{"formula": "Zr5NiSb9", "sg": "Pmma", "case": "(111) surface", "xc": "ML-RPBE", "DFT-RPBE CH3 adsorption energy [eV]": 0.49}
{"formula": "tetragonal Mn2NiO4", "sg": "I41/amd", "case": "(001) face", "xc": "an ML model of the study of adsorption in HSE06+D4 (starting from r2SCAN's structures)", "OH adsorption energy (HSE06+D4) [eV]": 0.69}
{"formula": "tetragonal CuZr6Cr", "sg": "P4/mmm", "case": "(112) face", "xc": "ML-RPBE", "DFT-RPBE CH3 adsorption energy [eV]": -0.04}
{"formula": "tetragonal Cu2PtPd6", "sg": "P42/mnm", "case": "(211) face", "xc": "ML-RPBE", "carbon adsorption energy calculated with the RPBE functional [eV]": 1.93}
{"formula": "orthorhombic Rh6HfY5", "sg": "Immm", "case": "(001) face", "xc": "an ML model of the study of adsorption in HSE06 (starting from r2SCAN's structures)", "ΔE_ads(CO) at the HSE06 level [eV]": -2.00}
{"formula": "tetragonal Ga4V2Nb", "sg": "I4/mmm", "case": "(101) face", "xc": "an ML model of the study of adsorption in HSE06 (starting from r2SCAN's structures)", "hybrid-DFT (HSE06) adsorption energy for *H [eV]": -0.56}
{"formula": "rhombohedral Mg9Ir2Ru", "sg": "R-3m", "case": "(0001) face", "xc": "ML-DFT (r2SCAN)", "CO adsorption energy (r2SCAN) [eV]": -1.34}
{"formula": "cubic SnRh3", "sg": "Pm-3m", "case": "(111) face", "xc": "ML-RPBE", "oxygen adsorption energy calculated with the RPBE functional [eV]": 0.79}
{"formula": "cubic MoTi7C8", "sg": "P4332", "case": "(110) face", "xc": "ML-RPBE", "DFT-RPBE CH3 adsorption energy [eV]": 0.20}
{"formula": "orthorhombic Fe2ZrSiC", "sg": "Cmcm", "case": "(311) face", "xc": "ML-RPBE", "DFT-RPBE CO adsorption energy [eV]": -1.87}
{"formula": "Pt2RhSi", "sg": "Cmcm", "case": "(041) surface", "xc": "an ML model of the study of adsorption in HSE06 (starting from r2SCAN's structures)", "hybrid-DFT (HSE06) adsorption energy for *F [eV]": -0.34}
{"formula": "W9Al", "sg": "P4/mmm", "case": "(100) surface", "xc": "ML-RPBE", "sulfur adsorption energy calculated with the RPBE functional [eV]": -2.83}
{"formula": "PrRhGe", "sg": "Pnma", "case": "(210) surface", "xc": "ML-RPBE", "hydrogen adsorption energy calculated with the RPBE functional [eV]": -0.49}
{"formula": "Ca4ZnSn4Pt3", "sg": "P-62m", "case": "(11-21) surface", "xc": "ML-RPBE", "DFT-RPBE CO adsorption energy [eV]": -0.89}
{"formula": "BaMo4Sb12", "sg": "Im-3", "case": "(301) surface", "xc": "ML-RPBE", "nitrogen adsorption energy calculated with the RPBE functional [eV]": 0.27}
{"formula": "Sr2IrGe2", "sg": "C2/m", "case": "(110) surface", "xc": "ML-DFT (r2SCAN)", "S adsorption energy (r2SCAN) [eV]": -2.53}
{"formula": "tetragonal NdF2Ge2", "sg": "I4/mmm", "case": "(103) face", "xc": "an ML model of the study of adsorption in HSE06 (starting from r2SCAN's structures)", "hybrid-DFT (HSE06) adsorption energy for *S [eV]": -0.95}
{"formula": "monoclinic NbAlO4", "sg": "C2/m", "case": "(001) face", "xc": "an ML model of the study of adsorption in HSE06+D4 (starting from r2SCAN's structures)", "OH adsorption energy (HSE06+D4) [eV]": 1.91}
{"formula": "orthorhombic PtIr2Ti3", "sg": "Cmmm", "case": "(221) face", "xc": "an ML model of the study of adsorption in HSE06 (starting from r2SCAN's structures)", "hybrid-DFT (HSE06) adsorption energy for *O [eV]": -2.31}
{"formula": "orthorhombic TlSmSi", "sg": "Cmcm", "case": "(111) face", "xc": "ML-RPBE", "carbon adsorption energy calculated with the RPBE functional [eV]": 2.98}
{"formula": "cubic Th3LaAs4", "sg": "Pm-3m", "case": "(100) face", "xc": "ML-RPBE", "hydrogen adsorption energy calculated with the RPBE functional [eV]": 0.24}
{"formula": "orthorhombic CrNb2BC2", "sg": "Immm", "case": "(001) face", "xc": "an ML model of the study of adsorption in HSE06 (starting from r2SCAN+rVV10's structures)", "ΔE_ads(CO) at the HSE06 level [eV]": -1.11}
{"formula": "tetragonal Nb2O5", "sg": "I-4", "case": "(101) face", "xc": "ML-RPBE", "hydrogen adsorption energy calculated with the RPBE functional [eV]": 0.10}
{"formula": "orthorhombic Gd3SiN", "sg": "Cmcm", "case": "(130) face", "xc": "ML-RPBE", "hydrogen adsorption energy calculated with the RPBE functional [eV]": -0.95}
{"formula": "orthorhombic In6Hf2Y4N3", "sg": "Pmn21", "case": "(120) face", "xc": "an ML model of the study of adsorption in HSE06 (starting from r2SCAN's structures)", "hybrid-DFT (HSE06) adsorption energy for *H [eV]": -0.78}
{"formula": "cubic Os3HfB", "sg": "Pm-3m", "case": "(310) face", "xc": "ML-DFT (r2SCAN)", "CO adsorption energy (r2SCAN) [eV]": -2.83}
{"formula": "monoclinic RhOF", "sg": "P21/c", "case": "(100) face", "xc": "ML-DFT (r2SCAN)", "H2O adsorption energy (r2SCAN) [eV]": -1.25}
{"formula": "hexagonal Nb2Ti2AlN3", "sg": "P63/mmc", "case": "(10-10) face", "xc": "ML-RPBE", "oxygen adsorption energy calculated with the RPBE functional [eV]": -1.99}
{"formula": "orthorhombic AlCo5", "sg": "Cmmm", "case": "(010) face", "xc": "ML-DFT (r2SCAN)", "H adsorption energy (r2SCAN) [eV]": -0.57}
{"formula": "Nb3Se2", "sg": "R-3m", "case": "(01-15) surface", "xc": "ML-RPBE", "oxygen adsorption energy calculated with the RPBE functional [eV]": -1.41}
{"formula": "Mo3Se4", "sg": "R-3", "case": "(3-2-12) surface", "xc": "an ML model of the study of adsorption in HSE06+D4 (starting from r2SCAN+rVV10's structures)", "H adsorption energy (HSE06+D4) [eV]": 0.08}
{"formula": "rhombohedral Cu3ErS3", "sg": "R-3", "case": "(10-11) face", "xc": "ML-RPBE", "carbon adsorption energy calculated with the RPBE functional [eV]": 4.46}